Surrogate-model predictions

{"compound": "monoclinic HfO₂", "space_group": "P2₁/c", "system": "complex formed by a N interstitial and Hf-site Ba", "method": "surrogate HSE06", "remark": "shallow levels aren't counted", "transition level above valence band (+1/0) [eV]": 1.65}